Surrogate-model predictions

polar orthorhombic hafnium(IV) oxide (space group Pca2_1), tellurium–bromine defect pair (Te_{O}–Br_{O}) by surrogate HSE06 (remark: shallow levels aren't counted) -> charge-state transition level (1-/3-) referenced to the VBM 5.72 eV
zinc blende boron nitride, sulfur–nickel defect pair (S_{N}–Ni_{B}) by ML-estimated HSE06 -> association energy (isolated defects minus complex) for (Ni_{B}–S_{N})^{1+} from Ni_{B}^{0} + S_{N}^{1+} 0.41 eV
ZrO2 (zirconium(IV) oxide) (space group P4_2/nmc), migration of the tungsten interstitial, tetragonal, +2 charge state by surrogate r2SCAN -> migration barrier 2.03 eV
4H-carborundum, gallium–bismuth defect pair (Ga_{Si}–Bi_{C}) by surrogate HSE06 (remark: shallow levels aren't counted) -> charge-state transition level (0/2-) referenced to the VBM 3.1 eV
β-gallium sesquioxide (space group C2/m), iron–carbon defect pair (Fe_{Ga}–C_{O}) by ML-HSE06 -> association energy (isolated defects minus complex) for (C_{O}–Fe_{Ga})^{2-} from C_{O}^{1-} + Fe_{Ga}^{1-} -0.25 eV
diamond-cubic germanium (space group Fd-3m), gallium–gold defect pair (Ga_{Ge}–Au_{Ge}) by surrogate HSE06 -> association energy (isolated defects minus complex) for EF = Ev + Eg/2 0.18 eV
c-elemental silicon, pair made of the vanadium interstitial and a tantalum substitutional by surrogate HSE06 -> association energy (isolated defects minus complex) for n-type limit, EF = Ec 0.92 eV
HfZrO4 (space group Pc), Ge on Hf's site next to Sr on Hf's site, an ordered alloy by surrogate HSE06 -> association energy (isolated defects minus complex) for Fermi level at the host's own trapped hole's level 0.5 eV